Neural-network predictions for possibly hypothetical materials (not simulated directly).

Calculations on a substitutional Li impurity at the Mg site (Li<sub>Mg</sub>) in monoclinic MgCa<sub>7</sub>O<sub>8</sub> (Cm) (under the most favorable growth conditions for the defect) with ML-r2SCAN with HSE06 band edges (remark: further charges may be stable) yield a midgap formation energy of -0.70 eV.
Calculations on a substitutional Zn impurity at the Te site (Zn<sub>Te</sub>) in monoclinic digallium pentatelluride (C2/m) (under the most favorable growth conditions for the defect) with ML-r2SCAN with HSE06 band edges (remark: further charges may be stable) yield a midgap formation energy of 1.56 eV.